GaMg2O6Sb (space group R3, #146) by ML-r2SCAN+rVV10 → conduction-band effective mass 0.35 mₑ
HgSiGa2 (space group Cmcm), (130) surface by ML-r2SCAN meta-GGA → work function Φ 4.32 eV
GeRh2Sc (space group P4/mmm, #123) by ML-r2SCAN meta-GGA → bulk modulus B_0 181 GPa
ZnTiPoO6 (space group P-1) by ML-HSE06 hybrid DFT → estimated bandgap energy 2.56 eV
LiMg2ScCu2 (space group I-4m2), (100) surface by ML-r2SCAN meta-GGA → work function Φ 3.45 eV
As8CdSiSnZn3 (space group I-4, #82), Ge on the Sn site (Ge_Sn), at the chemical potential limit most favorable to the defect by ML-r2SCAN+rVV10 with HSE06 band edges (remark: further charges may be stable) → formation energy with the Fermi level at midgap -0.03 eV
cubic NbC(100)/tetragonal AlInP2(001) [zincblende (100)] by ML-r2SCAN+rVV10 (remark: this method failed a lab check) → interfacial work of separation 1.11 J/m²
La3Si2O8Br (space group P21/m) by ML-r2SCAN meta-GGA → bulk modulus B_0 96 GPa
Ni8Zn (space group Immm) by ML-r2SCAN meta-GGA → E_f -0.02 eV per atom
F6FeMo (space group I222, #23) by ML-r2SCAN+U → conduction-band effective mass 8.4 mₑ
Nb(110) on La2SiO5(−101) (X1 oxyorthosilicate structure) by ML-r2SCAN+rVV10 with HSE06 band edges → E_c − E_F at the interface 1.94 eV
C9H24CoNP2S (space group P-1, #2) by ML-HSE06 hybrid DFT → estimated bandgap energy 3.83 eV
Ru(10-10)–1L MoS2 interface by ML-r2SCAN+rVV10 → work of separation without relaxation 1.84 J/m²
Al2O3-CaO-SiO2 glass (molar ratio 38.9:52.8:8.3) by ML-r2SCAN with HSE06's shift (remark: a learned potential made the glass; this method failed a lab check) → estimated Tauc bandgap E_g 5.52 eV
(10-2)-oriented BeBiO5P surface (space group P21/c, #14) by ML-r2SCAN meta-GGA → ionization energy 6.76 eV
amorphous Ta67La25Si8 by ML-r2SCAN meta-GGA (remark: a learned potential made the glass) → formation energy E_f 0.13 eV per atom